Estimates, from a fitted model

For each compound: ML-estimated Debye temperature Θ_D [K]; ML-estimated thermal conductivity λ [W/m·K]; ML-estimated average volume per atom [Å³]
ZrCo0.95Rh0.05 | 348, 30, 16.22
Sn4Yb3 | 200, 12, 26.9
RbZnCl3 | 174, 0.72, 28.2
PrFe2Si2C | 472, 4.9, 14.14
ZnFe2S3O | 319, 4.0, 18.11
Tb3Si6Pt4 | 332, 12, 17.09
HfNi4P2 | 410, 9, 12.20
Li2LaV2Pd3 | 244, 13, 16.94
PrCu3Sb2 | 255, 15, 19.56
BiNi2S2 | 210, 11, 17.53
Ta2.7Pt1.3 | 286, 10, 17.04
LaNi2P1.69Ge0.31 | 408, 12, 15.74
Li2Y | 246, 24, 25.7
Ba0.2Sr0.8Cr2As2 | 262, 11, 20.6
Sn0.95Ag0.05 | 180, 29, 27.1
Mo2SeO6 | 288, 2.8, 14.38
EuGa9Ni2 | 281, 22, 17.14
K2CdH4(SO5)2 | 319, 1.1, 12.08
tetragonal GdTa2As2 [#139] | 262, 10, 19.65
Ba2TeSe | 185, 3.6, 39.0
ScMn2Si2 | 549, 18, 14.35
P1.2As0.8O3 | 275, 3.2, 15.28
Ir0.58Ge0.36S1.95N0.05 | 274, 13, 19.43
Al2Co5Gd | 399, 13, 13.74